Estimated by a model fitted to DFT

Compound & Method & Remark & Work of separation [J/m²] \\
\hline
LaRu$_{2}$(100) (Fd$\bar{3}$m)/Cu$_{6}$Sn$_{5}$(001) (C2/c) & surrogate r²SCAN+rVV10 & - & 2.87 \\
Ti(0001) coating on Mo-terminated Mo$_{3}$Si(001) (A15 structure) & surrogate r²SCAN+rVV10 & this method has passed no lab check, and failed one on pairs that react & 4.75 \\
Pb(100) (Fm$\bar{3}$m)/4H SiC(11$\bar{2}$0) & surrogate r²SCAN+rVV10 & this method failed a lab check: work of separation & 1.29 \\
BaPd(010) (Cmcm)/ZnAs(001) (Pbca) & surrogate r²SCAN+rVV10 & this method failed a lab check: work of separation & 1.23 \\
Cmcm VB(010) on P6/mmm YCu5(10-10) & surrogate r²SCAN+rVV10 & - & 3.8 \\
SiO$_{2}$(001) (P4$_{1}$2$_{1}$2)/CaPdF$_{6}$(10$\bar{1}$1) (R$\bar{3}$) & surrogate r²SCAN+rVV10 & - & 1.45 \\
P63/m Nb3Te4(10-10) on Fd-3m ZrMo2(100) & surrogate r²SCAN+rVV10 & - & 2.41 \\
CuAl(001) (C2/m)/ThRh$_{3}$(100) (Pm$\bar{3}$m) & surrogate r²SCAN+rVV10 & - & 5.74 \\
Pb(001) coating on C(0001) (graphite structure) & surrogate r²SCAN+rVV10 & this method failed its lab check & 0.33 \\
P-62m Pd2Si(10-10) on R-3m Bi(01-12) & surrogate r²SCAN+rVV10 & - & 1.59 \\
Ni$_{3}$C(01$\bar{1}$2) (R$\bar{3}$c)/Lu(0001) (P6$_{3}$/mmc) & surrogate r²SCAN+rVV10 & - & 4.25 \\
Cr(110) coating on Sc$_{2}$Si$_{2}$O$_{7}$(110) (thortveitite structure) & surrogate r²SCAN+rVV10 & this method failed a lab check: a work of adhesion's change between two substrates & 1.33 \\
Pa-3 SrN2O6(100) on I4/mmm Na2HgO2(001) & surrogate r²SCAN+rVV10 & - & 0.27 \\
Mo$_{3}$Te$_{4}$(10$\bar{1}$1) (R$\bar{3}$)/Nb$_{3}$Pt(100) (Pm$\bar{3}$n) & surrogate r²SCAN+rVV10 & - & 2.55 \\
Pd$_{7}$Se$_{4}$(010) (P2$_{1}$2$_{1}$2)/Nb$_{3}$Si(110) (P4$_{2}$/n) & surrogate r²SCAN+rVV10 & - & 3.97 \\
CaF$_{2}$(111) (Fm$\bar{3}$m)/Gd$_{3}$BiO$_{3}$(001) (C2/m) & surrogate r²SCAN+rVV10 & - & 0.84 \\
TmAu(110) (Pm$\bar{3}$m)/Ba$_{2}$SnO$_{4}$(001) (I4/mmm) & surrogate r²SCAN+rVV10 & this method failed a lab check: work of separation & 1.03 \\
WC(11$\bar{2}$0) (P$\bar{6}$m2)/Al(100) (Fm$\bar{3}$m) & surrogate r²SCAN+rVV10 & - & 3.72 \\
Ti$_{2}$AlN(0001) (P6$_{3}$/mmc)/Nb$_{3}$Sn(110) (Pm$\bar{3}$n) & surrogate r²SCAN+rVV10 & - & 4.07 \\
Ti$_{5}$Te$_{4}$(100) (I4/m)/WN(0001) (P$\bar{6}$m2) & surrogate r²SCAN+rVV10 & - & 1.87 \\
ScRh$_{3}$(100) (Pm$\bar{3}$m)/Na$_{3}$AgO$_{2}$(001) (Ibam) & surrogate r²SCAN+rVV10 & this method failed a lab check: work of separation & 1.27 \\
Na(110) coating on Ni$_{2}$Si(101) (Co2Si structure) & surrogate r²SCAN+rVV10 & this method has passed no lab check, and failed one on pairs that react & 1.59 \\
Cr(100) (Im$\bar{3}$m)/InN(10$\bar{1}$0) (P6$_{3}$mc) & surrogate r²SCAN+rVV10 & this method failed a lab check: work of separation & 2.38 \\
Sn(110) (I4$_{1}$/amd)/WTe$_{2}$(001) (Pmn2$_{1}$) & surrogate r²SCAN+rVV10 & - & 0.39 \\